Ti6InGaCBr4 [Pmmn] / ML-r2SCAN / formation energy per atom: -0.95 eV per atom
Zn4Sc4S5O5 [P21/c, no. 14] / ML-r2SCAN / formation energy per atom: -2.32 eV per atom